Al2MgGeO6 (R3, no. 146) was studied in ML-r2SCAN meta-GGA, where its electron effective mass equals 0.4 m₀.
Within ML-r2SCAN+rVV10 with HSE06 band edges, the monolayer PtS2/Zr(0001) interface (remark: this method failed a lab check) is found to have a barrier height Φ_Bn of 1.8 eV.
Within ML-r2SCAN meta-GGA, Ca/La site exchange in La2Ca3Si3O12 (Ia-3d, no. 230) (charge: 0) is found to have an energy cost of swapping two nearby atoms of 0.7 eV.
Within ML-HSE06, on the structure from r2SCAN+U, HfLi2TeO6 (Cmc2_1, no. 36) is found to have an optical dielectric constant ε_∞ calculated with HSE06 of 3.5.
AlLuH3 (C2/c, no. 15) was studied in ML-r2SCAN meta-GGA, where its shear modulus of elasticity equals 46 GPa.
AuCu on Si(110), with segregated Ag was studied in ML-r2SCAN meta-GGA, where its interfacial energy equals 0.8 J/m².
Within ML-r2SCAN+rVV10 with HSE06 band edges, NiAs(10-10) on top of CaMg2Bi2(0001) (remark: this method failed a lab check) is found to have a barrier height Φ_Bn of 1.0 eV.
a Ti2Ga3/CdTe(001) Schottky contact was studied in ML-r2SCAN meta-GGA, where its interfacial energy equals 0.8 J/m².
Within ML-r2SCAN meta-GGA, boron in molybdenum at 700 K is found to have a free energy change per solute atom on segregation from the bulk to grain boundaries of -2.9 eV.
a-ZrO2 covered by crystalline WZrC2, with 7 interfacial O atoms per nm² was studied in ML-r2SCAN meta-GGA (remark: a learned potential made the glass; this method failed a lab check), where its Φ_m,eff equals 3.9 eV.
V2Sn (Fd-3m, no. 227) was studied in ML-r2SCAN meta-GGA, where its bulk resistivity at room temperature equals 90 micro-ohm cm.
Within ML-r2SCAN+rVV10, a NiO(100)/Ba2NF(10-14) junction (remark: this method failed a lab check) is found to have a W_sep of 1.4 J/m².